Machine-learning estimates, not calculations

formula; functional; remark; result
P63/mmc Os(0001) on Fd-3m Si(100); ML-r2SCAN+rVV10; this method failed a lab check: work of separation; interface separation energy 3.6 J m⁻²
film of C49 ZrSi2(010) on hexagonal Ta2AlC(0001); ML-r2SCAN+rVV10; -; interface separation energy 5.4 J m⁻²
I4/mcm Cr5B3(001) on Fm-3m CdO(100); ML-r2SCAN+rVV10; this method failed a lab check: work of separation; interface separation energy 3.7 J m⁻²
film of α-V3S(101) on tetragonal Nb3Si2(110); ML-r2SCAN+rVV10; -; interface separation energy 4.2 J m⁻²
film of cubic CdSe(110) on hexagonal BN(0001); ML-r2SCAN+rVV10; -; interface separation energy 0.2 J m⁻²
K(110)–LiAlO2(100) interface; ML-r2SCAN+rVV10; this method failed a lab check: a work of adhesion's change between two substrates; work of interfacial separation per unit area 0.3 J m⁻²
film of cubic ZrIr3(100) on tetragonal Nb3Si2(100); ML-r2SCAN+rVV10; -; interface separation energy 5.3 J m⁻²
film of orthorhombic Y4C5(010) on SiO2(110) (I-42d); ML-r2SCAN+rVV10; this method failed a lab check: work of separation; interface separation energy 2.2 J m⁻²
film of tetragonal Nb3Si2(110) on orthorhombic Ca3SiO(100); ML-r2SCAN+rVV10; this method failed a lab check: work of separation; interface separation energy 2 J m⁻²
film of CsCl-type SmRh(110) on tetragonal Ta2Ni(211); ML-r2SCAN+rVV10; -; interface separation energy 3.7 J m⁻²
I4/mcm CuAl2(211) on P63/mmc V2AlC(0001); ML-r2SCAN+rVV10; -; interface separation energy 4.1 J m⁻²
Ca(001)–LaInO3(100) interface; ML-r2SCAN+rVV10; this method failed a lab check: a work of adhesion's change between two substrates; work of interfacial separation per unit area 2.1 J m⁻²
film of tetragonal Cu2HgGeS4(103) on stannite Ag2ZnSnS4(103); ML-r2SCAN+rVV10; -; interface separation energy 1 J m⁻²
film of cubic SrPd2(110) on C15 YRh2(100); ML-r2SCAN+rVV10; -; interface separation energy 2.8 J m⁻²
I-4 Zr3Te(100) on Pnma PtGe(001); ML-r2SCAN+rVV10; -; interface separation energy 3.1 J m⁻²
film of tetragonal TiAl3(112) on orthorhombic LaRh(010); ML-r2SCAN+rVV10; -; interface separation energy 2.1 J m⁻²
film of triclinic HfZrO4(001) [baddeleyite (001)] on tetragonal Bi2O2Te(101); ML-r2SCAN+rVV10; -; interface separation energy 1.2 J m⁻²
film of β-PbF2(110) on cubic Rb2SnCl6(110); ML-r2SCAN+rVV10; -; interface separation energy 0.2 J m⁻²
film of trigonal ZrTe2(0001) on cubic SrMg(111); ML-r2SCAN+rVV10; -; interface separation energy 1.2 J m⁻²
I41/amd Sn(101) on Pbam Y4C5(010); ML-r2SCAN+rVV10; -; interface separation energy 2.2 J m⁻²
film of rhombohedral Ba2NF(10-14) on monoclinic Cu2GeSe3(010); ML-r2SCAN+rVV10; -; interface separation energy 1.2 J m⁻²
P6/mmm ThNi2(10-10) on Cmcm NiB(111); ML-r2SCAN+rVV10; -; interface separation energy 3.7 J m⁻²
film of bcc Li(110) on cubic LaSb(100); ML-r2SCAN+rVV10; -; interface separation energy 1 J m⁻²
Fe(110)–TaC(110) interface; ML-r2SCAN+rVV10; this method has passed no lab check, and failed one on pairs that react; work of interfacial separation per unit area 4.7 J m⁻²